Rough figures, taken from calculations and perturbed at random.

For a La–C defect pair (La$_{Hf}$–C$_{O}$) in monoclinic hafnium(IV) oxide, approximate HSE06 gives the transition level above valence band (+2/0) as 3.13 eV.
With exchange and correlation described by approximate r2SCAN, the transition level above valence band (-1/-2) for a vacancy–F defect pair (V$_{Ga}$–F$_{O}$) in β-gallium sesquioxide is about 1.2 eV.
For reference, the approximate r2SCAN transition level above valence band (+1/0) for a Sc–La defect pair (Sc$_{Zr}$–La$_{Zr}$) in baddeleyite (zirconium(IV) oxide) (remark: the host may rearrange around La_Zr–Sc_Zr(+1); a lower state of La_Zr–Sc_Zr(+1) may be missing; the host may rearrange around La_Zr–Sc_Zr(0)) is 0.24 eV.
For reference, the approximate r2SCAN transition level above valence band (-2/-4) for a Mg–Ge defect pair (Mg$_{Si}$–Ge$_{Si}$) in beta-trisilicon tetranitride (P6$_{3}$/m) (remark: Ge_Si–Mg_Si(-2) is lower with its parts further apart; Ge_Si–Mg_Si(-4) has rearranged away from the named sites; some electrons of Ge_Si–Mg_Si(-4) may be the host's own; Ge_Si–Mg_Si(-4) may not be converged) is 4.74 eV.
The entry for a vacancy–N defect pair (V$_{Mg}$–N$_{O}$) in magnesium monoxide (remark: N_O–v_Mg can rearrange into a lower defect) records the approximate PBE0 transition level above valence band (-2/-3) as about 4.4 eV.
For a Mo–Ge defect pair (Mo$_{In}$–Ge$_{In}$) in bixbyite diindium trioxide, the approximate PBE0 transition level above valence band (+4/+3) is 1.6 eV.
Using approximate HSE06, we find that the transition level above valence band (0/-1) for an O substitutional (O$_{C}$) in diamond (carbon) is about 4.14 eV.
Entry for a B–B defect pair (B$_{Mg}$–B$_{Mg}$) in magnesium monoxide: approximate HSE06 transition level above valence band (+2/0) = 3.7 eV.
